Surrogate-model predictions

At the estimated DFT-HSE06 level, a pair made of O substituting for As and interstitial Cu in cubic GaAs shows an association energy (isolated defects minus complex) for Fermi energy at the valence band edge of -0.02 eV.
According to ML-predicted DFT-HSE06, W on Al's site next to Zr on Al's site in alpha-Al2O3 (space group R-3c) (remark: shallow levels aren't counted) has a triple acceptor level (−2/−3) above Ev of 7.67 eV.
According to estimated DFT-HSE06, a pair made of Ba substituting for Hf and interstitial C in monoclinic HfO2 (space group P2_1/c) has an association energy (isolated defects minus complex) for (Ba_Hf–C_i)[0] formed from Ba_Hf[−2] + C_i[+2] of 1.95 eV.
At the ML-predicted DFT-HSE06 level, Nb on In's site next to interstitial Cu in zinc-blende InP (space group F-43m) shows an association energy (isolated defects minus complex) for (Nb_In–Cu_i)[+1] formed from Nb_In[0] + Cu_i[+1] of 0.34 eV.
According to surrogate DFT-HSE06, a pair made of Hf substituting for Ga and Zr substituting for Ga in alpha-GaN (remark: shallow levels aren't counted) has a double donor level (+2/+1) above Ev of 3.01 eV.
According to ML-DFT-HSE06, a pair made of substitutional B and interstitial F in cubic diamond (C) (remark: shallow levels aren't counted) has a double acceptor level (−1/−2) above Ev of 1.68 eV.
At the surrogate DFT-HSE06 level, a pair made of a missing O atom and interstitial Li in ordered Hf0.5Zr0.5O2 (space group Pc) (long-range-ordered alloy) (remark: shallow levels aren't counted) shows an acceptor ionization energy (0/−1) of 4.8 eV.
According to estimated DFT-r2SCAN, Fe migration by the interstitial mechanism in Sc2O3 (space group Ia-3) (bixbyite, charge +2) has a migration barrier of 1.49 eV.
According to estimated DFT-HSE06, a pair made of Ag substituting for Si and P substituting for Si in 4H-SiC has an association energy (isolated defects minus complex) for (Ag_Si–P_Si)[0] formed from Ag_Si[−1] + P_Si[+1] of 0.71 eV.
According to ML-predicted DFT-HSE06, Cl on P's site next to Se on P's site in zinc-blende GaP (space group F-43m) has an association energy (isolated defects minus complex) for (Cl_P–Se_P)[+1] formed from Cl_P[0] + Se_P[+1] of 0.28 eV.
At the ML-estimated DFT-HSE06 level, a pair made of substitutional Pt and interstitial Mn in c-Si shows an association energy (isolated defects minus complex) for Fermi energy at mid-gap of 1.27 eV.
According to ML-predicted DFT-HSE06, Cd on B's site next to interstitial Co in BN (space group F-43m) (remark: shallow levels aren't counted) has a donor ionization energy (+1/0) of 3.01 eV.